At the ML-DFT (r2SCAN) level, copper monoselenide (space group F-43m) shows a predicted band gap of 0.00 eV.

At the ML-r²SCAN with hybrid band edges level, the a-Y0.6Nb0.4O1.9/GaN interface (remark: a learned potential made the glass; this method failed a lab check) shows a conduction-band offset ΔEc (Y0.6Nb0.4O1.9 relative to GaN) of 1.15 eV.

According to ML-DFT (r2SCAN), La3O4Zn (space group P3m1) has a predicted band gap of 0.00 eV.

At the ML-DFT (r2SCAN) level, BeO7Sr2Zr2 (space group Pm-3m) shows a static relative permittivity of 64.7.

At the ML-DFT (r2SCAN) level, amorphous Al0.53Zr0.47O1.02N0.48 (remark: a learned potential made the glass) shows an εs of 17.7.

According to ML-r²SCAN+rVV10, a dilute Zn impurity in antimony (space group R-3m) has a ΔH_sol (elemental solute reference) of 0.57 eV.

According to ML-DFT (r2SCAN), BiO3Sb (space group R3m) (remark: without LO-TO splitting) has a highest optical phonon frequency at Γ of 636 cm⁻¹.

At the ML-r²SCAN+rVV10 level, amorphous (Ta2O5)0.316(TiO2)0.461(WO3)0.224 (remark: a learned potential made the glass) shows a density of 6.17 g/cm3.

At the ML-DFT (r2SCAN) level, ordered MnCoNiSn0.5Ge0.5 (space group Pmmm) shows a B0 of 166 GPa.

At the ML-r²SCAN+rVV10 level, amorphous Ge18Te57Se20S5 (remark: a learned potential made the glass) shows a tensile modulus of 17.8 GPa.

At the ML model of a dielectric-dependent hybrid + SOC level, the interface of β-Ga1.25Al0.75O3 with β-AlGaO3 on β-AlIn0.25Ga0.75O3(001) (remark: this method failed a lab check) shows a valence band discontinuity ΔEv (positive if higher in β-Al0.75Ga1.25O3) of 0.06 eV.

According to ML-r²SCAN with HSE06's shift, amorphous Ge17Se45Te38 (remark: a learned potential made the glass; this method failed a lab check) has a predicted Tauc gap energy ET of 1.01 eV.

At the ML-r²SCAN+rVV10 level, amorphous Si48Ta5Te47 (remark: a learned potential made the glass) shows a density of 4.31 g/cm3.

According to ML-r²SCAN with HSE06 band edges, MgCu2 on InAlAs2(001) (remark: this method failed a lab check) has an electron Schottky barrier of 0.39 eV.

At the ML-DFT (r2SCAN) level, Mn3Ga4Sb3Pd2 (space group P4mm) shows a predicted band gap of 0.00 eV.

At the ML-DFT (r2SCAN) level, Al3Ca2Ni (space group P6_3/mmc) shows a ΔHf of -0.39 eV per atom.

According to ML-DFT (r2SCAN), a neutral vacancy on the lithium sublattice (V_Li) in BLiO6Si2 (space group C2) (Li-rich conditions) has an E_form of 6.28 eV.

At the ML-r²SCAN with hybrid band edges level, the a-Hf0.6Al0.4O1.09Si0.27/4H-SiC interface (remark: a learned potential made the glass; this method failed a lab check) shows a conduction-band offset ΔEc (Hf0.6Al0.4O1.09Si0.27 relative to 4H-SiC) of 0.90 eV.

According to an ML model of a dielectric-dependent hybrid + SOC, the interface of KSb0.5Ta0.5O3 with Pb0.5Sr0.5ZrO3 on LaScO3(001) (remark: this method failed a lab check) has a valence band discontinuity ΔEv (positive if higher in KTa0.5Sb0.5O3) of -1.25 eV.

At the ML-r²SCAN+rVV10 level, K3TaTe4 (space group I-43m) shows a hole effective mass of 0.77 m_0.

According to ML-hybrid DFT (HSE06), Sr3CuNb2O9 (space group C2/m) has an electronic contribution to the dielectric constant of 4.35.

At the ML-DFT (r2SCAN) level, Bi3O3Se (space group R-3) shows a predicted band gap of 0.00 eV.

According to ML-r²SCAN+rVV10 with HSE06 band edges, a vacancy on the scandium sublattice (V_Sc) in Ag4Au3Ca4ScSe12 (space group P-3) (optimal growth conditions for forming the defect) (remark: further charges may be stable) has a defect formation energy with EF halfway between the VBM and CBM of 1.21 eV.

According to ML-DFT (r2SCAN), AlBa2Co3Si4 (space group P-3m1) has a predicted band gap of 0.00 eV.